Estimates, from a fitted model

# ML-estimated Young's modulus E [GPa]; ML-estimated Debye temperature θ_D [kelvin]; ML-estimated melting point [K]; ML-estimated shear modulus [GPa]; ML-estimated energy of formation [eV/atom]
Fm-3m C0.98Nb0.4Ti0.6: 500 840 3200 207 -0.9
Ti0.89V0.11C: 460 912 3000 194 -0.9
Eu2Co3: 63 199 1100 24.0 -0.09
Ti0.57W0.43C: 518 709 3100 221 -0.66
Zr0.98Gd0.02O1.971: 240 576 2700 92 -3.8
Zr3AlCSb: 200 402 2200 81 -0.9
TiSn0.086C0.774N0.1: 370 775 2700 153 -1.0
B6Na13C3O4: 48 394 1100 19.8 -0.9
Ta0.4Mn2.6: 210 411 1600 88 -0.08
Si2Ag: 100 350 1000 37.4 0.09
TiTa4InN4: 310 391 2300 123 -1.1
Mg3VCr8PO20: 200 611 1900 78 -2.5
Cr0.25Mo0.75N0.97: 470 648 2000 186 -0.52
CeB: 120 312 1800 48.9 -0.49
Ti2GaCo2Sb: 180 370 1500 66 -0.53
Ir0.39Pd0.61: 270 347 1900 102 0.07
SbNbMn2O8: 200 511 1600 78 -2.2
Ti0.8W0.2C: 502 795 3200 212 -0.8
ZrMo4N5: 420 609 2200 163 -0.75
P21/c Na3InF6: 55 357 1200 22.2 -2.9
Ta0.44Li2.56: 19 242 570 8.0 0.12
C3TiWZr: 470 674 3000 196 -0.75
Fm-3m Ta0.6V0.4C: 500 665 3300 215 -0.67
tetragonal NiGa2 (I4/mmm, tetragonal): 120 342 1000 45.7 -0.33
Sc0.3Yb1.7Si2O7: 190 508 2100 68 -3.5
Ti0.9W0.1C: 480 845 3100 201 -0.9
V2.62Co0.38Si: 270 581 2000 105 -0.49
BiDy2TaO7: 170 367 2000 70 -3.1
Ce0.8Sb0.2Co1.83As2: 160 332 1500 63 -0.72
Ca4O6Pd: 150 479 2100 60 -2.6
Ti1.4Ni2Sn1.6: 160 352 1500 61 -0.48
Sr9B2Li6Sn3N6: 79 307 1300 32.8 -0.75